Surrogate-model predictions

Q: What does surrogate r²SCAN+rVV10 give for Nb2AlC(0001) (P63/mmc) on a GaN(10-10) (P63mc) substrate (remark: this method failed a lab check: work of separation)?
A: The work of separation W_sep is 3.82 J m⁻².

Task: estimate the surrogate r²SCAN+rVV10 result for the interface between Fe(110) and ruthenium diboride-structured OsB2(210) (remark: this method has passed no lab check, and failed one on pairs that react).
Answer: work of separation W_sep 3.76 J m⁻²

Task: estimate the surrogate r²SCAN+rVV10 result for Nb2O5(001) (C2/c) on a BeF2(10-11) (P3121) substrate.
Answer: work of separation W_sep 0.89 J m⁻²

Q: What does surrogate r²SCAN+rVV10 give for Co2Si(001) (Pnma) on an Al2TiO5(010) (Cmcm) substrate (remark: this method failed a lab check: work of separation)?
A: The work of separation W_sep is 1.3 J m⁻².

Q: What does surrogate r²SCAN+rVV10 give for Pbcn Mo2C(010) on I4/mmm NbPd3(101)?
A: The work of separation W_sep is 5.28 J m⁻².

Task: estimate the surrogate r²SCAN+rVV10 result for NbGa3(101) (I4/mmm) on a MnIr(110) (P4/mmm) substrate.
Answer: work of separation W_sep 3.89 J m⁻²

Task: estimate the surrogate r²SCAN+rVV10 result for P4/mmm TiAl(110) on Pm-3m Ti3AlN(100).
Answer: work of separation W_sep 4.2 J m⁻²

Task: estimate the surrogate r²SCAN+rVV10 result for Fm-3m Ir(110) on Pm-3m VIr3(100).
Answer: work of separation W_sep 6.32 J m⁻²